Machine-learning estimates, not calculations

ML-predicted HSE06 run on α-quartz SiO2, As_O bound to a nearest-neighbour O vacancy in charge state -1 finished: migration enthalpy = 4.86 eV